ML-r2SCAN with HSE06 band edges gives a C_O center in orthorhombic zirconium tungsten phosphate (remark: further charges may be stable) an acceptor ionization energy (0/−1) of 3.25 eV.
ML-r2SCAN+rVV10 predicts that C24Si28N4O14 (space group P1) has an electron effective mass of 1.41 mₑ.
ML-r²SCAN predicts that the (100) surface plane of tetragonal Ta2Si10Mo2Pt5 (space group P4/mmm) has a surface energy per unit area of 1.76 J/m2.
an ML model of a dielectric-dependent hybrid+SOC predicts that β-AlIn0.5Ga0.5O3/β-In0.25Ga1.75O3 on β-Ga2O3(−201) (remark: this method failed a lab check) has an E_v(first layer) - E_v(second layer) of 0.08 eV.
ML-r2SCAN+rVV10 predicts that CaSiN2 (space group Cmcm) has an electron effective mass of 0.80 mₑ.
ML-r²SCAN gives CdSrGaF7 (space group P2/c) (at 300 K) a κ_lat without phonon-isotope scattering of 1.36 W/(m·K).
ML-r²SCAN gives monoclinic BaSr4Mn (space group P21/m) a formation energy per atom of 0.11 eV atom⁻¹.
ML-r²SCAN gives tetragonal CsZn2O2 (space group I4/mmm) a G of 15.0 GPa.
ML-r²SCAN predicts that the (100) surface plane of tetragonal NdPt2AlSi (space group P4/nmm) has a surface energy per unit area of 1.44 J/m2.
ML-r2SCAN+rVV10 gives monoclinic Te8AsBr2 (space group Pm) an estimated bandgap of 0.00 eV.
ML-r2SCAN+U+rVV10 predicts that orthorhombic VSbO5 (space group Pnma) has a formation energy per atom of -1.92 eV atom⁻¹.
ML-r2SCAN with hybrid band edges gives the InSb/amorphous LaTaO4 interface (remark: a learned potential made the glass; this method failed a lab check) an electron barrier height of 3.04 eV.
ML-r2SCAN+rVV10 predicts that rhombohedral FeSiTe3 (space group R-3) has an estimated bandgap of 0.24 eV.
ML-HSE06+SOC predicts that Ga0.125In0.875As/GaSb0.8125As0.1875, pseudomorphic on InP(001) (remark: this method failed a lab check) has an E_v(first layer) - E_v(second layer) of -0.57 eV.
ML-r2SCAN+rVV10 gives orthorhombic K2NaAgS2 (space group Ibam) a hole effective mass of 1.78 mₑ.
ML-HSE06 predicts that hexagonal MgSb2Se2Te2 (space group P63mc) has an estimated bandgap of 0.83 eV.